According to ML-r²SCAN with spin–orbit coupling, HfNb₂O₇ (P2₁) has a spin-splitting coefficient α for conduction electrons of 0.1062 eV Å. According to ML-r²SCAN with spin–orbit coupling, Sr₂CeCu₂Se₅ (C2/m) has a spin-splitting coefficient α for conduction electrons of 0.0000 eV Å. At the ML-r²SCAN with spin–orbit coupling level, Nd₇CO₁₀ (P1̄) shows a spin-splitting coefficient α for conduction electrons of 0.0000 eV Å. According to ML-r²SCAN with spin–orbit coupling, Cs₂GeI₂Cl₂ (I4/mmm) has a spin-splitting coefficient α for conduction electrons of 0.0000 eV Å. According to ML-r²SCAN with spin–orbit coupling, Rb₇Li₁₅VB₇N₁₆ (P1̄) has a spin-splitting coefficient α for conduction electrons of 0.0000 eV Å. According to ML-r²SCAN with spin–orbit coupling, AsI (C2/m) has a spin-splitting coefficient α for conduction electrons of 0.0000 eV Å. At the ML-r²SCAN with spin–orbit coupling level, BaZn2GaAs3O12 (C222) shows a spin-splitting coefficient α for conduction electrons of 0.0609 eV Å. At the ML-r²SCAN with spin–orbit coupling level, LiBe₂(SeO₃)₂(OH) (P2₁/c) shows a spin-splitting coefficient α for conduction electrons of 0.0000 eV Å. At the ML-r²SCAN with spin–orbit coupling level, BaSn(BO₃)₂ (R3̄) shows a spin-splitting coefficient α for conduction electrons of 0.0000 eV Å. According to ML-r²SCAN with spin–orbit coupling, Na₂CrO₄ (Pnma) has a spin-splitting coefficient α for conduction electrons of 0.0000 eV Å. At the ML-r²SCAN with spin–orbit coupling level, PbS2 (Pnnm) shows a spin-splitting coefficient α for conduction electrons of 0.0000 eV Å. At the ML-r²SCAN with spin–orbit coupling level, SrZnSn₂O₆ (C2/c) shows a spin-splitting coefficient α for conduction electrons of 0.0000 eV Å. At the ML-r²SCAN with spin–orbit coupling level, KSrVSe4 (P21/m) shows a spin-splitting coefficient α for conduction electrons of 0.0000 eV Å. At the ML-r²SCAN with spin–orbit coupling level, Cs2SnIBr5 (I4mm) shows a spin-splitting coefficient α for conduction electrons of 0.0869 eV Å. At the ML-r²SCAN with spin–orbit coupling level, Hg₇InS₆Cl₅ (P1̄) shows a spin-splitting coefficient α for conduction electrons of 0.0000 eV Å. At the ML-r²SCAN with spin–orbit coupling level, SnVO3F (C2/c) shows a spin-splitting coefficient α for conduction electrons of 0.0000 eV Å.